Crystal & Space group & System & Theory & Remark & Result \\
\hline
ZnScInS4 & Imma, No. 74 & vacancy on the S sublattice (V_S), at the chemical potential limit most favorable to the defect & ML-r2SCAN+rVV10 with HSE06 band edges & further charges may be stable & energy of defect formation with the Fermi level at the gap centre 0.76 eV \\
amorphous Ba56Si44 oxynitride with 18% N & - & - & ML-r2SCAN+rVV10 & a learned potential made the glass & elastic modulus 56 GPa \\
RaTi2O5 & Pnma, No. 62 & Ra-site La (La_Ra) & ML-HSE06 & further charges may be stable & (1+/0) CTL above the VBM 4.06 eV \\
NaPbScO4 & Pmc21, No. 26 & - & ML-r²SCAN & - & static k value 17.4 \\
KTa0.25Nb0.75O3/Sr0.5Pb0.5Zr0.5Ti0.5O3 on SrTiO3(001) & - & - & an ML model of a dielectric-dependent hybrid+SOC & this method failed a lab check & barrier height for electrons going from KTa0.25Nb0.75O3 to Sr0.5Pb0.5Zr0.5Ti0.5O3 1.30 eV \\
In3PaO8 & Cmmm, No. 65 & - & ML-r2SCAN+U & without LO-TO splitting & highest phonon wavenumber at q = 0 (without LO–TO splitting) 779 cm-1 \\
CaZrO3 & R3c & at 300 K & ML-r²SCAN & - & isotopically pure κ_ph 8.3 W/mK \\
F in Pt at 750 K & - & - & ML-r²SCAN & - & segregation free energy at grain boundaries (ΔF_seg) -0.60 eV \\
Mg4Sb4Cl5F15 & Cc, No. 9 & - & ML-r²SCAN & without LO-TO splitting & highest phonon wavenumber at q = 0 (without LO–TO splitting) 600 cm-1 \\
PbLuBi3Si3O13 & P63, No. 173 & - & ML-r²SCAN & - & B_0 82 GPa \\
Y7Bi2B8O & P-3m1, No. 164 & (0001) face & ML-r²SCAN & - & work function 4.57 eV \\
junction between LaxY1−xScO3 (x = 0.5) and AgSbO3 on a (001) SrTiO3 substrate & - & - & an ML model of a dielectric-dependent hybrid+SOC & this method failed a lab check & barrier height for holes going from La0.5Y0.5ScO3 to AgSbO3 -0.65 eV \\
NaPb2CeSe4 & P21, No. 4 & - & ML-r2SCAN+rVV10 & - & enthalpy of formation -1.28 eV per atom \\
Sc & Im-3m, No. 229 & Ni at infinite dilution & ML-r²SCAN & - & heat of solution with respect to the pure elemental solute -0.09 eV \\
Ba3Ga2RhC9 & P2/m, No. 10 & - & ML-HSE06 & - & estimated band gap E_g 0.00 eV \\
Hf2Ni2Cu3 & Cmcm, No. 63 & (010) face & an ML model of the study of adsorption in HSE06 (starting from r2SCAN+rVV10's structures) & - & HSE06 adsorption energy of CO -1.78 eV \\
Ni5Ga2Sn & I4/mmm, No. 139 & (101) face & an ML model of the study of adsorption in HSE06+D4 (starting from r2SCAN's structures) & - & energy of adsorption of hydrogen from D4-corrected HSE06 -0.88 eV \\
Ba2TiF6 & Pbca, No. 61 & - & ML-HSE06 & - & estimated band gap E_g 2.75 eV \\
junction between LaLuxY1−xO3 (x = 0.75) and PbHfO3 on a (001) Na0.5Ag0.5NbO3 substrate & - & - & an ML model of a dielectric-dependent hybrid+SOC & this method failed a lab check & barrier height for holes going from LaLu0.75Y0.25O3 to PbHfO3 -0.21 eV \\
Ti2Ge3Si & Pmma, No. 51 & paired Ge-on-Si and Si-on-Ge antisites, charge: 0 & ML-r²SCAN & - & formation energy of a close antisite pair -0.11 eV \\
FeGe(CrPO4)2 & Pna21 & - & ML-r2SCAN+U & - & average electron effective mass 9.8 mₑ \\
Sr3Lu2Bi3 & P63/mcm, No. 193 & (10-11) face & ML-r2SCAN+rVV10 & - & surface energy 0.77 J/m² \\
Mg2TeS & P-6m2, No. 187 & - & ML-r²SCAN & - & estimated band gap E_g 1.33 eV \\
Ba2BiInS5 & Cmc21, No. 36 & In-site Mn (Mn_In) & ML-r2SCAN+rVV10 with HSE06 band edges & further charges may be stable & acceptor ionization energy (0/1-) 0.67 eV \\
TlNO3 & R-3, No. 148 & - & ML-HSE06 & - & estimated band gap E_g 3.99 eV \\
Na3TlF6 & R3, No. 146 & - & ML-r²SCAN & - & static k value 6.33 \\
C49-TiSi2 on AlGaAs2(001) & - & - & ML-r²SCAN & - & interfacial energy per unit area (γ_int) 0.77 J/m² \\
MgRh2Ge2 & Fddd, No. 70 & - & ML-r²SCAN & - & enthalpy of formation -0.49 eV per atom \\
cubic TiC (100) contact to orthorhombic BaB2Se6 (001) & - & - & ML-r2SCAN+rVV10 with HSE06 band edges & this method failed a lab check & Schottky barrier height for electrons 1.25 eV \\
Cd4Te3S & P-43m, No. 215 & - & ML-r²SCAN & - & electronic dielectric permittivity ε_el (r2SCAN meta-GGA) 7.15 \\
MnZn3PtWO9 & P63/m, No. 176 & - & ML-r2SCAN+rVV10 & - & enthalpy of formation -1.70 eV per atom \\
Na2HfSnTe4 & P2/c, No. 13 & - & ML-r²SCAN & - & electronic dielectric permittivity ε_el (r2SCAN meta-GGA) 11.1 \\